Machine-learning estimates for possibly hypothetical materials.

Q: What does ML-r2SCAN+U give for trigonal Ni6Sc2O9 (P-31m)?
A: The ΔE_f is -1.98 eV per atom.

Q: What does ML-r²SCAN give for tetragonal Ba2RhNi3Sb4 (P-4m2)?
A: The bare plasma frequency ω_pl is 3.61 eV.

Q: What does ML-r²SCAN give for hexagonal CeTi36S39 (P-6m2)?
A: The ΔE_f is -1.65 eV per atom.

Task: estimate the ML-r²SCAN result for monoclinic CuAsPO6 (P2/c).
Answer: static k value 9.0